These calculated values have been blurred a little, so none is exact.

The short answer is that the approximate HSE06 complex binding energy (neutral defects, isolated defects minus complex) for a vacancy of O next to a vacancy of O in Si2N2O (Cmc21) is 0.4 eV.
We report the approximate r2SCAN with HSE06 band edges n-type Schottky barrier for C49-TiSi2 on Si(001), with segregated Se (remark: this method failed its lab check) as 0.51 eV.
Within the approximate r2SCAN approximation, the lowest calculated energy vs. the NN pair (charge +4, separation 4.87 Å) for W on Hf's site next to a vacancy of O in monoclinic HfO2 (P21/c) takes the value -0.1 eV.
According to approximate r2SCAN+rVV10 with HSE06 band edges, the hole barrier from the film into the substrate for R-3m NaLuS2(10-14) on P3121 Te(10-10) equals about -1.02 eV.
The short answer is that the approximate r2SCAN solute segregation energy ΔE_seg referenced to a bulk-like site in Ge for Sn in place of Ge or Si at the interface of Ge on Si(111) (1.95×10¹⁴ per cm²) is about -0.08 eV.
The approximate r2SCAN data give the lowest calculated energy vs. the NN pair (charge +3, separation 4.27 Å) for a Nb–vacancy defect pair (NbTi–VO) in anatase (titanium dioxide) as -0.44 eV.
The metastable (+5/+4) level's depth below the conduction band minimum for a F–S defect pair (FO–SO) in beta-gallium oxide (C2/m) (remark: the host may rearrange around F_O–S_O(+5); F_O–S_O(+5) may not be converged), according to approximate HSE06, is 2.48 eV.
With exchange and correlation described by approximate r2SCAN, the upper-bound migration barrier for 3D percolation for Al_i diffusion in ordered ferroelectric HZO (Pc, charge state +3) is 3.93 eV.
The approximate r2SCAN (Ansatz, on a learned potential's structure, cutoff ev: 650, mesh ang: 32) number for the segregation energy per defect of the Ru (10-11) GB with O_i at site 1 in a 2× cell is about -0.83 eV.
When a B–Se defect pair (BSi–SeSi) in silicon (Si) is treated with approximate r2SCAN, the lowest calculated energy vs. the NN pair (charge +1, separation 4.52 Å) is 0.18 eV.
Approximate HSE06 predicts the (+2/0) level's depth below the conduction band minimum for Sr on Hf's site next to W on Hf's site in monoclinic HfO2 (P21/c) (remark: the host may rearrange around Sr_Hf–W_Hf(+2)) to be 4.56 eV.
Based on approximate HSE06 (VASP, unrelaxed), the electron barrier height shift for substitutional P on Ge site 7 (3 Ti, 1 Ge and 2 Si neighbors) in plane 1 of the amorphous Ti0.50(Si,Ge)0.50/Si0.5Ge0.5 contact (wide sample 2) is estimated at about -0.08 eV.
Approximate PBE0 puts the complex binding energy (V_O^0 + V_O^+2 → (V_O-V_O)^+2, isolated defects minus complex) for a vacancy–vacancy defect pair (VO–VO) in θ-alumina at about 0.09 eV.
Approximate r2SCAN predicts the dopant energy on the Si sublattice deep inside Si0.5Ge0.5, relative to the primary interface site for substitutional Tl on Ge or Si sites at the Si0.5Ge0.5/Ge(001) interface (1.55×10¹⁴ per cm²) (remark: the alloy is an ordered stand-in) to be 0.24 eV.
The approximate r2SCAN number for the relative energy (Si site in the 3rd Si atomic layer vs. main interface site) of Be_Si at the GaP/Si(001) heterointerface (1.69×10¹⁴ per cm²) is about 1.08 eV.
For an Al–F defect pair (AlTi–FO) in tetragonal strontium titanate (remark: sensitive to the host's soft mode; the perfect host can distort, which the reference lacks), approximate HSE06 gives the complex binding energy (neutral defects, isolated defects minus complex) as about 3.1 eV.
